{"compound": "crystalline W3ZrN4 electrode on amorphous ZrO2", "method": "ML-r²SCAN", "remark": "a learned potential made the glass", "unrelaxed work of separation [J/m²]": 1.60}
{"compound": "orthorhombic Pd2YCaSi4(111) surface", "space_group": "Amm2", "method": "ML-r²SCAN", "surface energy [J/m2]": 1.17}
{"compound": "trigonal PdBiSe", "space_group": "P3m1", "method": "ML-r2SCAN+rVV10", "plasma frequency [eV]": 5.30}
{"compound": "GaSb(001)–Mg interface", "method": "ML-r²SCAN", "interface energy [J/m²]": 0.04}
{"compound": "Si1−xGex (x = 0.09375)/GaAs1−xPx (x = 0.3125) heterojunction grown on Ge(110)", "method": "ML-HSE06 with spin–orbit coupling", "remark": "this method failed a lab check", "hole barrier from the first layer into the second [eV]": 0.09}
{"compound": "Sr2LaTaO6", "space_group": "P21/c", "method": "ML-r²SCAN", "electronic permittivity": 4.11}
{"compound": "monoclinic ordered NaGaTe1.5Se0.5", "space_group": "C2", "method": "ML-r2SCAN+rVV10", "hole mass [m_e]": 0.57}
{"compound": "orthorhombic W3Ta4Ti(011) surface", "space_group": "Pmmm", "method": "ML-GGA-PBEsol", "surface energy [J/m2]": 3.13}
{"compound": "rhombohedral Hf3Y9Li9S8O16", "space_group": "R-3m", "method": "ML-G0W0 with spin-orbit coupling", "estimated band gap [eV]": 4.34}
{"compound": "monolayer arsenene in contact with VTe2", "method": "ML-r2SCAN+rVV10 with HSE06 band edges", "remark": "this method failed a lab check", "electron barrier [eV]": 1.19}
{"compound": "tetragonal CuAuSe2", "space_group": "P4_2/m", "method": "ML-r2SCAN+rVV10", "hole mass [m_e]": 0.99}
{"compound": "ZnSe(001)–NbPtSi interface", "method": "ML-r²SCAN", "interface energy [J/m²]": 1.38}
{"compound": "orthorhombic ZrHo4Si3", "space_group": "Pmm2", "method": "ML-r²SCAN", "phonon-limited resistivity at 300 K [μΩ cm]": 67}
{"compound": "InxGa1−xP (x = 0.5)/ZnSe heterojunction grown on GaP(001)", "method": "ML-HSE06 with spin–orbit coupling", "remark": "this method failed a lab check", "electron barrier from the first layer into the second [eV]": 0.04}
{"compound": "hexagonal Ga12Sc16Zr2Ge3Se", "space_group": "P-6", "system": "migration of the gallium vacancy, path: the easiest", "method": "ML-r2SCAN on a learned potential's paths", "migration barrier [eV]": 1.40}
{"compound": "bilayer Fe2Si4O11", "method": "ML-r2SCAN+rVV10", "remark": "this method failed a lab check", "work of separation [J/m²]": 0.282}
{"compound": "In0.8125Ga0.1875As0.6875P0.3125/In0.25Al0.75As0.625Sb0.375 heterojunction grown on InAs(001)", "method": "ML-HSE06 with spin–orbit coupling", "remark": "this method failed a lab check", "hole barrier from the first layer into the second [eV]": -0.07}
{"compound": "rhombohedral TiNaOF3", "space_group": "R3m", "method": "ML-r²SCAN", "energy of formation [eV/atom]": -3.39}
{"compound": "monoclinic EuNaP4O12", "space_group": "C2/c", "method": "ML-r²SCAN", "remark": "without LO-TO splitting", "top optical phonon [cm-1]": 1329}
{"compound": "Na3La3Ge6Te10S2", "space_group": "R-3m", "system": "Mg on La's site", "method": "ML-DD-RSH-CAM", "remark": "further charges may be stable", "transition level above valence band (0/-1) [eV]": 0.00}
{"compound": "tetragonal Ga5MnSc2", "space_group": "I4/mmm", "method": "ML-r²SCAN", "energy of formation [eV/atom]": -0.48}
{"compound": "HfGeS4 in bilayer form", "method": "ML-r2SCAN+rVV10", "remark": "this method failed a lab check", "work of separation [J/m²]": 0.278}
{"compound": "tetragonal Pd5SnCo3Sc7Hf2", "space_group": "P4/mmm", "method": "ML-r²SCAN", "phonon-limited resistivity at 300 K [μΩ cm]": 21.8}
{"compound": "melt-quenched amorphous Hf0.41B0.41Ti0.18O1.795", "method": "ML-r²SCAN", "remark": "a learned potential made the glass", "static dielectric constant": 13.0}